All values below are estimates from a machine-learned model of what the named method would give, not calculations or measurements. Some random noise has been added.

For the interstitial detachment energy (cost of moving the added interstitial far from the cluster, all species neutral) for the F interstitial added to a vacancy with four B on neighbouring lattice sites in diamond cubic Si (Fd3̄m), the surrogate DFT-HSE06 value is 2.98 eV.
Q: What is the surrogate DFT-HSE06 binding energy (positive if they attract) (between neutral defects) for an antimony substitutional on oxygen paired with a nitrogen substitutional on oxygen in rhombohedral perovskite lanthanum aluminate? A: about 1.0 eV.
According to surrogate DFT-r2SCAN, the segregation energy (final minus initial energy as the dopant leaves the semiconductor interior for the best interface site) for the Hf interstitial at the interface that Si (001) forms with HfTiO4 (remark: an idealized interface; a learned potential made the glass) equals about -2.8 eV.
The entry for Te on As's site next to interstitial Mn in CuAu-I ordered InGaAs2 (P-4m2, an ordered alloy) records the surrogate DFT-HSE06 binding energy (positive if they attract) (between neutral defects) as 0.1 eV.
